# Values estimated by a neural network for possibly hypothetical materials

[ML-r2SCAN+U and HSE06] KCrF6 (P21/m, no. 11): static dielectric constant κ = 6.19
[ML-r2SCAN+rVV10 with HSE06 band edges] 1L-InSe/NiSi2(110) interface (remark: this method failed a lab check): n-SBH = 0.52 eV
[ML-r2SCAN] Tl4Te3O9 (P4/m, no. 83): predicted VBM–CBM gap = 2.61 eV
[an ML model of the study of a defect (r2SCAN, against HSE06's band edges, with one trapped carrier's self-interaction removed)] SiC (P63mc, no. 186), H interstitial defect (H_i) (remark: further charges may be stable): ΔEf of the defect at midgap under optimal growth conditions for its formation = 2.98 eV